Surrogate-model predictions

According to ML-HSE06, a N_i interstitial beside an extra, interstitial Li atom in monoclinic HfO2 (P21/c) (remark: shallow levels aren't counted) has a distance of the 0/-2 level below the conduction band of 2.26 eV.
At the estimated HSE06 level, substitutional boron on the gallium sublattice paired with substitutional tantalum on the gallium sublattice in wurtzite GaN (remark: shallow levels aren't counted) shows a +2/+1 thermodynamic level below the CBM of 0.69 eV.